Machine-learning estimates, not calculations

Im-3m Cs(100) on Cmcm CaAg(001) | ML-r2SCAN+rVV10 | work of separation per unit area: 0.5 J/m^2
Pt$_{2}$Si(112) [I4/mmm] on ThNi$_{2}$(10$\bar{1}$0) [P6/mmm] | ML-r2SCAN+rVV10 | work of separation per unit area: 4.05 J/m^2
TaC(100) [Fm$\bar{3}$m] on TiIr$_{3}$(110) [Pm$\bar{3}$m] | ML-r2SCAN+rVV10 | work of separation per unit area: 3.57 J/m^2
NbC(100) [Fm$\bar{3}$m] on PbTe(100) [Fm$\bar{3}$m] | ML-r2SCAN+rVV10 (remark: this method failed a lab check: work of separation) | work of separation per unit area: 0.88 J/m^2
Cmcm SrSn(001) on P3121 IrGe4(10-10) | ML-r2SCAN+rVV10 | work of separation per unit area: 1.52 J/m^2
W$_{2}$B(101) [I4/mcm] on AgInSe$_{2}$(101) [I$\bar{4}$2d] | ML-r2SCAN+rVV10 (remark: this method failed a lab check: work of separation) | work of separation per unit area: 2.38 J/m^2
Al(100) [Fm$\bar{3}$m] on CuAlS$_{2}$(110) [I$\bar{4}$2d] | ML-r2SCAN+rVV10 (remark: this method failed a lab check: work of separation) | work of separation per unit area: 0.74 J/m^2
Li(110) on Al$_{2}$SiO$_{5}$(101) (andalusite structure) | ML-r2SCAN+rVV10 (remark: this method failed a lab check: a work of adhesion's change between two substrates) | interface separation energy: 1.59 J/m^2
NbN(100) [Fm$\bar{3}$m] on NdSe$_{2}$(100) [P2$_{1}$/c] | ML-r2SCAN+rVV10 (remark: this method failed a lab check: work of separation) | work of separation per unit area: 1.21 J/m^2
Sn(100) on ZnGa2O4(001) (spinel structure) | ML-r2SCAN+rVV10 (remark: this method failed a lab check: a work of adhesion's change between two substrates) | interface separation energy: 0.76 J/m^2
YScO$_{3}$(001) [Pnma] on KMgF$_{3}$(100) [Pm$\bar{3}$m] | ML-r2SCAN+rVV10 | work of separation per unit area: 1.13 J/m^2
Ta$_{2}$N(0001) [P$\bar{3}$1m] on Pt$_{2}$Te$_{3}$(0001) [R$\bar{3}$m] | ML-r2SCAN+rVV10 | work of separation per unit area: 2.22 J/m^2